Every entry in this file is a machine-learned estimate of what the listed functional would return, not a calculated or measured result. Some random noise has been added.

In this work, the capture energy (drop in energy on adding one neutral interstitial to the neutral cluster) for the lithium interstitial attached to the vacancy-dopant cluster S3V in α-Ge at the ML-estimated HSE06 level is 1.9 eV.
Evaluating the pair binding energy (neutral pair from neutral constituents, energy released on pairing) for the Ni_i–Pt_i center in Si-I with ML-estimated HSE06 gives about 1.0 eV.
Method: ML-estimated HSE06; property: sequential binding energy (energy with which the preformed neutral cluster holds one further neutral interstitial); structure: a dopant-vacancy complex of composition Sn4V in diamond-cubic Ge (Fd-3m) with interstitial tantalum attached; value: 2.3 eV.
Next is a pair made of Ru on the Si site and Pt on the Si site in zinc-blende Si0.5Ge0.5 (an ordered alloy), where ML-estimated HSE06 puts the binding energy (positive if they attract) (between neutral defects) at 0.35 eV.
In this work, the association energy for neutral pair from neutral constituents (positive = bound) for interstitial Li next to interstitial Mn in diamond cubic Si (Fd-3m) at the ML-estimated HSE06 level is 0.8 eV.
The attachment energy (one extra neutral interstitial joining a neutral cluster, positive if bound) for the Pt_i defect trapped by a vacancy with four Ga on neighbouring lattice sites in silicon, according to ML-estimated HSE06, is 3.2 eV.
Evaluating the complex binding energy (positive = bound) for neutral pair from neutral constituents for B on Ge's site next to interstitial Au in diamond-cubic Ge (Fd-3m) with ML-estimated HSE06 gives 0.7 eV.
The table lists the ML-estimated HSE06 binding energy (positive if they attract) (between neutral defects) for W at a substitutional site neighboring Li in an interstitial position in Ge as 1.2 eV.
With ML-estimated HSE06, the interstitial trapping energy (energy before capture minus energy after, neutral charge states throughout) for an extra tungsten atom between lattice sites bound to a cluster of one Bi substituted next to a vacancy in α-germanium is 2.8 eV.
Going by ML-estimated HSE06, the binding energy (positive if they attract) (between neutral defects) for the Bi_Si–Sb_Ge pair in zinc-blende Si₀.₅Ge₀.₅ (F4̄3m, an ordered alloy) should be 0.6 eV.
With ML-estimated HSE06, the association energy (neutral defects, positive means attraction) for the carbon-selenium pair (C_Si–Se_Si) in zinc-blende SiGe (F-43m, alloy with ordered site occupancy) is 0.6 eV.
Estimated binding energy (neutral defects, energy cost of separating the pair) for a pair made of interstitial S and Be at the Si position in zinc-blende SiGe (ordered alloy) (ML-estimated HSE06): about 1.3 eV.
When an extra silver atom between lattice sites held at a single S4V defect in diamond-cubic Ge (Fd-3m, No. 227) is treated with ML-estimated HSE06, the neutral-interstitial binding energy is 2.2 eV.
For reference, the ML-estimated HSE06 complex binding energy for neutral defects (positive = bound) for Br on Ge's site next to interstitial Fe in zinc-blende SiGe (F-43m, an ordered alloy) is 1.68 eV.
As for the Zr–Mg complex (Zrᵢ–Mg_Si) in silicon, the pair binding energy (neutral pair from neutral constituents, positive means attraction) with ML-estimated HSE06 comes out at about 2.35 eV.
Q: What is the ML-estimated HSE06 stepwise interstitial binding energy for palladium at an interstitial site bound to a vacancy decorated with two S on adjacent substitutional sites in Si (remark: all defects neutral)? A: 3.13 eV.
